# Machine-learning estimates for materials that may not exist (not simulated directly)

ML-r2SCAN+rVV10 run on AlTlMgGeAs4 in I-4, #82, at 300 K finished: phononic part of the thermal conductivity = 8 W/(m K)